Approximate values: calculated results with some random noise added.

System: a Se monovacancy neighboring Al substituting for Zn in zinc-blende ZnSe (F-43m) (remark: the host may rearrange around Al_Zn–v_Se(0)); functional: approximate hybrid DFT (HSE06); metastable transition level below conduction band (+1/0): about 0.1 eV.
In this work, the hole barrier from the lower sheet into the upper for the 2D heterostructure Sb2Te2Se/SiH (remark: this method failed a lab check: barrier for holes) at the approximate r2SCAN+rVV10 with HSE06 band edges level is -0.1 eV.
Property: binding energy (positive if they attract) (between neutral defects); system: Ge on In's site next to Ti on In's site in bixbyite In2O3 (Ia-3); approximate hybrid DFT (HSE06) value: 0.06 eV.
We report the approximate r2SCAN+rVV10 unrelaxed work of separation for the VSe2–1L-GeSe interface as 0.80 J/m².
Applied to C on the Si site neighboring As substituting for Si in 4H-SiC (P63mc) (remark: at or just beyond a band edge in HSE06), approximate hybrid DFT (HSE06) gives the transition level above valence band (+1/-1) as 3.3 eV.
System: the Mg–vacancy pair moving on the Ir sublattice in fcc Ir (Fm-3m); functional: approximate DFT (r2SCAN); vacancy formation energy: about 1.54 eV.
The predicted segregation energy (from the interior of Si0.75Ge0.25) for H_i at the Si0.75Ge0.25/Si(110) heterointerface (1.19 × 10¹⁴ atoms per square centimeter) (remark: the alloy is an ordered stand-in), using approximate DFT (r2SCAN), is about 0.03 eV.
Note that the approximate r2SCAN (VASP, unrelaxed) shift of the electron barrier for Ga for Ge in the film (site 6, with 3 Ti, 1 Ge and 2 Si as neighbours) at a contact of amorphous Ti0.33(Si,Ge)0.67 on Si0.5Ge0.5, sample 3 is 0.1 eV.
Method: approximate hybrid DFT (HSE06); property: binding energy (positive if they attract) (between neutral defects); structure: In on Si's site next to S on Si's site in diamond cubic Si (Fd-3m); value: 1.97 eV.
What does approximate DFT (r2SCAN) give for the segregation energy (from the interior of Si0.75Ge0.25) of Se substituting for Ge or Si at the Si/Si0.75Ge0.25(001) interface (0.83 × 10¹⁴ atoms per square centimeter) (remark: the alloy is an ordered stand-in)? about 0.0 eV.
At the approximate r2SCAN+rVV10 with HSE06 band edges level, the conduction offset (film less substrate) for Pm-3m ScF3(110) on R-3m KPrO2(0001) (remark: 4f levels left out) is about -3.53 eV.
The approximate hybrid DFT (HSE06) binding energy (positive if they attract) (Fermi level at the conduction band's bottom) for Sn substituting for Ga neighboring B substituting for Ga in wurtzite GaN is 0.34 eV.
Result for Ti substituting for Hf neighboring Sr substituting for Hf in ZrHfO4 (Pc, ordered alloy structure) (remark: the host may rearrange around Sr_Hf–Ti_Hf(0)), approximate hybrid DFT (HSE06) level, binding energy (positive if they attract) (between neutral defects): 0.86 eV.
Applied to the interface of Ga0.9375In0.0625As with AlAs, strained to AlAs (001), approximate HSE06 + spin-orbit coupling gives the hole barrier from the first layer into the second as about 0.66 eV.
